Approximate values: calculated results with some random noise added.

For reference, the approximate DFT-HSE06 pairing energy for N_O (q = +2) + V_In (q = 0) ⇌ (N_O-V_In) (q = +2) (energy released on pairing) for the V_In-N_O associate in bixbyite diindium trioxide (Ia-3) is about 5.60 eV.
For the pairing energy for Ca_Zr (q = 0) + Cl_O (q = +1) ⇌ (Ca_Zr-Cl_O) (q = +1) (energy released on pairing) of the Cl_O-Ca_Zr associate in baddeleyite (zirconium(IV) oxide) (remark: the host may rearrange around Ca_Zr–Cl_O(+1); the host may rearrange around Ca_Zr(0)), approximate PBE0 yields 1.09 eV.
The approximate DFT-HSE06 functional places the pairing energy for H_i (q = +1) + H_i (q = +1) ⇌ (H_i-H_i) (q = +2) (energy released on pairing) for the H_i-H_i associate in zinc monoselenide (ZnSe) at about -0.2 eV.
If you need the pairing energy for Al_Mg (q = +1) + N_O (q = 0) ⇌ (Al_Mg-N_O) (q = +1) (energy released on pairing) for the N_O-Al_Mg associate in magnesium monoxide (MgO), approximate DFT-r2SCAN gives 0.05 eV.
The approximate DFT-HSE06 number for the pairing energy for P_Si (q = -1) + P_Si (q = +1) ⇌ (P_Si-P_Si) (q = 0) (energy released on pairing) of the P_Si-P_Si associate in β-trisilicon tetranitride (P63/m) is about 1.5 eV.
Within approximate DFT-r2SCAN, the pairing energy for C_Al (q = +2) + O_i (q = +1) ⇌ (C_Al-O_i) (q = +3) (energy released on pairing) for C on Al's site next to interstitial O in α-Al2O3 (R-3c) (remark: the host may rearrange around C_Al–O_i(+3)) comes to about 1.6 eV.
For Ti on Hf's site next to Y on Hf's site in monoclinic HfO2 (P21/c) (remark: the host may rearrange around Ti_Hf–Y_Hf(+1)), approximate DFT-HSE06 gives the pairing energy for Ti_Hf (q = +1) + Y_Hf (q = 0) ⇌ (Ti_Hf-Y_Hf) (q = +1) (energy released on pairing) as about 0.0 eV.
For a system consisting of the H_i-H_i associate in hafnium zirconate (HfZrO4) (Pc, an ordered alloy), the approximate DFT-HSE06 pairing energy for H_i (q = -1) + H_i (q = +1) ⇌ (H_i-H_i) (q = 0) (energy released on pairing) is 0.5 eV.
In this work, the pairing energy for Si_Ga (q = +1) + V_N (q = +3) ⇌ (Si_Ga-V_N) (q = +4) (energy released on pairing) for the V_N-Si_Ga associate in gallium mononitride (GaN) (remark: Si_Ga–v_N(+4) may not be converged) at the approximate DFT-HSE06 level is about -1.1 eV.
Question: For the Ga_Al-F_O associate in θ-aluminum(III) oxide (C2/m), what is the pairing energy for Fermi level in the middle of the gap (energy released on pairing) in approximate DFT-HSE06? Answer: -0.10 eV.
For reference, the approximate DFT-HSE06 pairing energy for La_Zr (q = +1) + Nb_Zr (q = +1) ⇌ (La_Zr-Nb_Zr) (q = +2) (energy released on pairing) for La on Zr's site next to Nb on Zr's site in monoclinic ZrO2 (P21/c) (remark: the host may rearrange around La_Zr–Nb_Zr(+2); the host may rearrange around La_Zr(+1)) is about 0.17 eV.
The approximate PBE0 number for the pairing energy for C_O (q = +4) + Ga_i (q = +3) ⇌ (C_O-Ga_i) (q = +7) (energy released on pairing) of the Ga_i-C_O associate in beta-gallium sesquioxide (C2/m) (remark: C_O–Ga_i(+7) may not be converged) is about -2.37 eV.
System: the V_Ge-P_Ge associate in germanium (Ge); functional: approximate DFT-r2SCAN; pairing energy for P_Ge (q = +1) + V_Ge (q = -3) ⇌ (P_Ge-V_Ge) (q = -2) (energy released on pairing): about 0.6 eV.
